{"formula": "Ac2AuGe3 (actinium gold germanide)", "sg": "Fmmm", "case": "one gold and one germanium atom with their lattice sites swapped, charge: 0", "xc": "ML-r²SCAN", "close anti-site pair energy [eV]": 0.34}
{"formula": "YC2", "sg": "P63/mmc", "case": "C and Y on each other's sites, charge: 0", "xc": "ML-r²SCAN", "close anti-site pair energy [eV]": 9.16}